(SnO2)0.488(ZnO)0.349(In2O3)0.116(Ga2O3)0.047 glass / ML-DFT (r2SCAN) (remark: a learned potential made the glass) / static dielectric constant 14.8
Y3Zn2In (space group P4/mmm, tetragonal) / ML-DFT (r2SCAN) (remark: without LO-TO splitting) / highest zone-center phonon frequency 181 cm⁻¹
V2CoC (space group Pnma) / ML-DFT (r2SCAN) / bulk modulus 239 GPa
W3Sn (space group Cmcm), (131) surface / ML-DFT (r2SCAN) / surface energy 1.92 J/m²